| Crystal | Space group | Theory | Hole mass (along c) [m_e] |
|---|---|---|---|
| orthorhombic CaAgSCl | Pnma, orthorhombic | ML-r2SCAN+rVV10 | 2.38 |
| Hg3O2(MoO4) | P31 | ML-r2SCAN meta-GGA | 3.4 |
| rhombohedral Np3PS4 | R32, rhombohedral | ML-r2SCAN meta-GGA | 4.0 |
| Rb2AlHBr4 | Cmc21 | ML-r2SCAN meta-GGA | 5.5 |
| trigonal H3BO3 | P32, trigonal | ML-r2SCAN+rVV10 | 9.0 |
| orthorhombic Mg4Sc3Cr4BiO16 | Imma, orthorhombic | ML-r2SCAN+U | 6.3 |
| trigonal HgSb2O6 | P-31m, trigonal | ML-r2SCAN meta-GGA | 0.95 |
| tetragonal HfSnO4 | I-4m2, tetragonal | ML-r2SCAN meta-GGA | 3.8 |
| orthorhombic C4H4KF4Ba2NbO | Cmce, orthorhombic | ML-r2SCAN+rVV10 | 6.0 |
| rhombohedral SrHf(AlO3)2 | R-3c, rhombohedral | ML-r2SCAN meta-GGA | 2.51 |
| orthorhombic BaAu2GeSe4 | I222, orthorhombic | ML-r2SCAN+rVV10 | 0.43 |
| Ra2Sb2O7 | Imma | ML-r2SCAN meta-GGA | 2.77 |
| Li4CdIn2GeTe2S6 | P2 | ML-r2SCAN meta-GGA | 1.63 |
| orthorhombic KAgMgS2 | Cmme, orthorhombic | ML-r2SCAN+rVV10 | 1.22 |
| Ge(HgH4)2 | C2/m | ML-r2SCAN+rVV10 | 0.70 |
| orthorhombic BaTbFeO4 | Pnma, orthorhombic | ML-r2SCAN+U | 6.1 |